Estimated by a model fitted to DFT

Crystal; Method; Work of separation [J/m²]
cubic HfRu (110) grown on C15 NdPt2 (100); estimated r2SCAN+rVV10; 3.66
P-3m1 SrZn2As2(0001) on P-3m1 Ge2As2Te5(0001); estimated r2SCAN+rVV10; 0.57
P63/mcm Hf5Al3N(10-10) on I4/mmm Pt2Si(112); estimated r2SCAN+rVV10; 3.86
cubic CsF (100) grown on wurtzite CuI (10-10); estimated r2SCAN+rVV10; 0.27